Estimated by a model fitted to DFT

anti-ThCr2Si2-type Gd₂BiO₂(001) deposited on cubic Fe₄N(100)
functional: ML-predicted r2SCAN+rVV10
W_sep: 3.18 J m⁻²

orthorhombic Y₃Ge₅(010) deposited on B2 TbMg(110)
functional: ML-predicted r2SCAN+rVV10
W_sep: 1.83 J m⁻²

hexagonal Zr₅Al₃C(0001) deposited on rhombohedral Sb₂Te₃(0001)
functional: ML-predicted r2SCAN+rVV10
remark: this method failed a lab check: work of separation
W_sep: 2.05 J m⁻²

fcc Ag(111) deposited on tetragonal CuInS₂(110)
functional: ML-predicted r2SCAN+rVV10
remark: this method failed a lab check: work of separation
W_sep: 1.07 J m⁻²